At the ML-r2SCAN+U level, Cu2NiF8 (space group P21) shows a largest on-site spin moment (sphere-integrated) of 1.73 μB.

According to ML-DFT (r2SCAN), FePd2Bi2 (space group Ibam) has a largest on-site spin moment (sphere-integrated) of 3.00 μB.